- a-Ca$_{0.48}$Si$_{0.3}$Al$_{0.22}$O$_{0.811}$N$_{0.399}$: ML-r2SCAN+rVV10 (remark: a learned potential made the glass) Young's modulus (Y) 104 GPa
- amorphous 52.1Y$_2$O$_3$–18.8Ta$_2$O$_5$–29.1SiO$_2$ (mol%): ML-r2SCAN+rVV10 (remark: a learned potential made the glass) Young's modulus (Y) 105 GPa
- a-La$_{32}$In$_{11}$S$_{37}$Te$_{20}$: ML-r2SCAN+rVV10 (remark: a learned potential made the glass) Young's modulus (Y) 42.6 GPa
- a-Zr$_{52}$Se$_{48}$: ML-r2SCAN+rVV10 (remark: a learned potential made the glass) Young's modulus (Y) 80 GPa